Machine-learning estimates, not calculations

| crystal | method | remark | work of separation [J/m²] |
|---|---|---|---|
| AlB$_{2}$(0001) (P6/mmm) grown on ZnGa$_{2}$S$_{4}$(100) (I$\bar{4}$) | ML-predicted r2SCAN+rVV10 | this method failed a lab check: work of separation | 0.86 |
| GaAs(100) (F$\bar{4}$3m) grown on MgSe(100) (Fm$\bar{3}$m) | ML-predicted r2SCAN+rVV10 | - | 0.84 |
| ScRh$_{3}$(100) (Pm$\bar{3}$m) grown on RbSmSe$_{2}$(10$\bar{1}$4) (R$\bar{3}$m) | ML-predicted r2SCAN+rVV10 | this method failed a lab check: work of separation | 1.68 |
| Fm-3m ThGe(100) on Pnma Ru4Si3(001) | ML-predicted r2SCAN+rVV10 | - | 2.78 |
| Al(001)/wolframite-structured MgWO$_{4}$(010) stack | ML-predicted r2SCAN+rVV10 | this method failed a lab check: a work of adhesion's change between two substrates | 0.7 |
| La(111) on Si-ended Mo5Si3(110) (W5Si3 structure) | ML-predicted r2SCAN+rVV10 | this method has passed no lab check, and failed one on pairs that react | 2.72 |
| Fm-3m Rb2Te(111) on Pm-3m BaZrO3(110) | ML-predicted r2SCAN+rVV10 | - | 0.29 |
| Fm-3m LiCl(100) on P63mc CdBr2(0001) [4H polytype] | ML-predicted r2SCAN+rVV10 | - | 0.2 |
| NiMnSb(110) (F$\bar{4}$3m) grown on TaMoN(001) (P4/nmm) | ML-predicted r2SCAN+rVV10 | - | 1.84 |
| Si(111) (Fd$\bar{3}$m) grown on InSb(110) (F$\bar{4}$3m) | ML-predicted r2SCAN+rVV10 | - | 1.72 |
| Fm-3m Ir(111) on Pnma SrRuO3(010) | ML-predicted r2SCAN+rVV10 | - | 2.58 |
| P213 FeSi(110) on P3121 BeF2(10-11) | ML-predicted r2SCAN+rVV10 | - | 0.59 |